Surrogate-model predictions

ML-predicted HSE predicts that a Cr–Se defect pair (Cr_{i}–Se_{P}) in zinc-blende GaP [#216] has a binding energy Eb (neutral defects, positive means attraction) of 0.57 eV.
estimated HSE gives a Sn–Al defect pair (SnZr–AlZr) in monoclinic O2Zr [#14] (remark: shallow levels aren't counted) an E(3-/-) - E_VBM of 4.21 eV.
estimated HSE gives a vacancy–Mn defect pair (VO–MnLa) in hexagonal La2O3 [#164] a binding energy Eb (Mn_{La} (q = +2) + Va_{O} (q = +2) ⇌ (Mn_{La}–Va_{O}) (q = +4), positive means attraction) of 0.11 eV.
ML-estimated HSE gives a S–C defect pair (SO–CIn) in bixbyite In2O3 (remark: shallow levels aren't counted) an E(5+/7+) - E_VBM of 0.35 eV.
surrogate HSE gives a Cr–Mo defect pair (Cr_{i}–Mo_{Hf}) in monoclinic HfO2 [#14] (remark: shallow levels aren't counted) an E(4+/5+) - E_VBM of 1.61 eV.
ML-HSE gives a Te–S defect pair (TeO–SO) in alpha-quartz O2Si (remark: shallow levels aren't counted) an E(2+/3+) - E_VBM of 0.08 eV.
ML-estimated HSE predicts that a Sn–Li defect pair (SnSi–LiSi) in beta-N4Si3 (remark: shallow levels aren't counted) has an E(-/0) - E_VBM of 0.87 eV.
ML-estimated HSE gives a C–Y defect pair (C_{i}–Y_{Ca}) in fluorite CaF2 (remark: shallow levels aren't counted) an E(0/+) - E_VBM of 5.43 eV.
ML-HSE gives a Ni–S defect pair (Ni_{i}–S_{As}) in cubic AsGa a binding energy Eb (p-type limit, EF = Ev, positive means attraction) of -0.22 eV.
estimated HSE gives a Se–Ga defect pair (SeC–GaSi) in 4H-CSi a binding energy Eb (Ga_{Si} (q = -1) + Se_{C} (q = 0) ⇌ (Ga_{Si}–Se_{C}) (q = -1), positive means attraction) of 0.5 eV.
surrogate HSE predicts that a vacancy–La defect pair (VO–LaY) in C-type O3Y2 (remark: shallow levels aren't counted) has an E(0/+) - E_VBM of 4.19 eV.
ML-predicted HSE predicts that Bi on Si's site next to interstitial Li in diamond cubic Si [Fd-3m] has a binding energy Eb (Bi_{Si} (q = 0) + Li_{i} (q = +1) ⇌ (Bi_{Si}–Li_{i}) (q = +1), positive means attraction) of -0.03 eV.
estimated HSE gives a Li–Sc defect pair (Li_{i}–Sc_{Al}) in wurtzite AlN [#186] a binding energy Eb (Sc_{Al} (q = 0) + Li_{i} (q = +1) ⇌ (Sc_{Al}–Li_{i}) (q = +1), positive means attraction) of 0.18 eV.
ML-HSE gives a H–Ge defect pair (H_{i}–Ge_{Zn}) in cubic SZn a binding energy Eb (EF = Ev + Eg/2, positive means attraction) of 0.99 eV.
ML-estimated HSE predicts that interstitial Cu next to interstitial N in alpha-Al2O3 [R-3c] has a binding energy Eb (Cu_{i} (q = +1) + N_{i} (q = -1) ⇌ (Cu_{i}–N_{i}) (q = 0), positive means attraction) of 1.1 eV.
ML-estimated HSE predicts that C on S's site next to Ca on Mo's site in 2H-MoS2 [P63/mmc] has a binding energy Eb (p-type limit, EF = Ev, positive means attraction) of 1.58 eV.
surrogate HSE gives a N–Li defect pair (NO–LiZr) in tetragonal O4SiZr [#141] (remark: shallow levels aren't counted) an E(-/0) - E_VBM of 2.34 eV.
ML-predicted HSE predicts that a defect pair of vanadium in an interstitial position and substitutional Ge on the La site in rhombohedral AlLaO3 has a binding energy Eb (Ge_{La} (q = +1) + vanadium_{i} (q = +4) ⇌ (Ge_{La}–vanadium_{i}) (q = +5), positive means attraction) of 0.56 eV.
surrogate HSE gives Zr on In's site next to interstitial Ni in CuAu-I ordered InGaAs2 [P-4m2] (an ordered alloy) a binding energy Eb (EF = Ev + Eg/2, positive means attraction) of 0.12 eV.
ML-r²SCAN gives Ni_{i} diffusion in anatase O2Ti (q = +3) a migration barrier of 0.86 eV.
ML-predicted HSE gives N on Sb's site next to Sn on Ga's site in zinc-blende GaSb [F-43m] a binding energy Eb (N_{Sb} (q = 0) + Sn_{Ga} (q = +1) + 2 e⁻ ⇌ (N_{Sb}–Sn_{Ga}) (q = -1), positive means attraction) of 0.44 eV.
ML-HSE predicts that Ag on Zn's site next to Ge on Zn's site in wurtzite ZnO [P63mc] has a binding energy Eb (neutral defects, positive means attraction) of 2.31 eV.
ML-estimated HSE gives a Ge–F defect pair (GeCd–FTe) in zinc-blende CdTe a binding energy Eb (F_{Te} (q = -1) + Ge_{Cd} (q = 0) ⇌ (F_{Te}–Ge_{Cd}) (q = -1), positive means attraction) of 0.88 eV.
ML-estimated HSE gives Se on O's site next to W on Hf's site in HfZrO4 [Pc] (an ordered alloy) a binding energy Eb (Se_{O} (q = +2) + W_{Hf} (q = +2) ⇌ (Se_{O}–W_{Hf}) (q = +4), positive means attraction) of -0.11 eV.
ML-estimated HSE gives a Zr–Sn defect pair (ZrGa–SnGa) in hexagonal GaN (remark: shallow levels aren't counted) an E(0/+) - E_VBM of 3.16 eV.
ML-estimated HSE gives a Sc–Li defect pair (ScBe–LiBe) in wurtzite BeO a binding energy Eb (Li_{Be} (q = -1) + Sc_{Be} (q = -1) ⇌ (Li_{Be}–Sc_{Be}) (q = -2), positive means attraction) of -0.22 eV.
ML-HSE gives a Ni–In defect pair (Ni_{i}–In_{Ge}) in rutile GeO2 a binding energy Eb (neutral defects, positive means attraction) of 3.39 eV.
surrogate HSE predicts that Sn on Ce's site next to a vacancy of Ce in ceria (CeO2) [Fm-3m] has a binding energy Eb (neutral defects, positive means attraction) of 0.5 eV.
surrogate HSE predicts that a Ti–P defect pair (TiB–PB) in cubic AsB (remark: shallow levels aren't counted) has an E(+/2+) - E_VBM of 0.71 eV.
estimated r²SCAN predicts that C-vacancy-assisted migration of C-site O in diamond-cubic C (q = +2) has a migration barrier of 6.73 eV.
ML-HSE predicts that an O–Sn defect pair (O_{i}–Sn_{Zn}) in zinc-blende SeZn has a binding energy Eb (Sn_{Zn} (q = 0) + O_{i} (q = 0) ⇌ (Sn_{Zn}–O_{i}) (q = 0), positive means attraction) of 0.24 eV.
estimated HSE predicts that Ge on W's site next to Sc on W's site in 2H-WS2 [P63/mmc] has a binding energy Eb (p-type limit, EF = Ev, positive means attraction) of 0.14 eV.